Estimates, from a fitted model

For each compound: ML-estimated shear modulus [GPa]; ML-estimated modulus of compression [GPa]; ML-estimated Debye temperature [K]; ML-estimated atomic volume [Å³]
Ba0.92Ni4Sb2.93Ge9.07 [Im-3], 49.9, 100, 319, 18.80
Ti3GaCN, 129, 200, 655, 12.12
VCo11La, 58, 140, 361, 12.95
Nb5B6 [Cmmm], 211, 270, 776, 10.79
Au2Zn [P4_12_12], 26.7, 140, 177, 16.10
CsF0.6I0.4, 8.6, 18, 143, 35.2
Ga2Ta, 75, 130, 328, 17.03
Ta4C3N, 206, 350, 542, 10.85
CeGeBO5, 67, 140, 510, 11.85
Ta0.94Hf0.06Rh0.994, 83, 240, 296, 15.63
B2Fe2N, 122, 230, 672, 8.17
CoCl3, 13.6, 23, 228, 21.5
Nb0.9N0.1 [Im-3m], 56, 200, 299, 16.59
Mn3.6Ge0.4, 71, 110, 421, 12.81
Ti0.7965Ge0.0885Cr0.112O0.0018, 58, 120, 370, 16.39
Ga0.85Ge0.15, 23.2, 59, 247, 19.18
Zr6CoAl0.5Ga1.5, 51, 110, 307, 20.0
ZrRuAl, 70, 160, 365, 16.79
BaMg(SiS3)2, 19.4, 37, 285, 23.1
V2MgCs2Br2O6, 13.4, 24, 223, 22.0
Y2V, 24.5, 54, 245, 25.7
AlCo2B2, 119, 200, 684, 9.02
TiO0.1N0.9, 174, 290, 797, 9.71
NiCoK, 14.0, 34, 204, 22.4
InCrSi, 60, 90, 361, 16.56
TlCeSrS3, 23.4, 42, 223, 27.9
WMo6Rb2, 37.3, 77, 234, 22.4
NbCsSe2, 30.9, 55, 226, 25.8
Ru3B [Pnma], 112, 310, 444, 11.73
LiTa2, 53, 130, 273, 17.61
V2CSe, 83, 170, 452, 12.51
MnTa2S2, 54, 100, 269, 17.04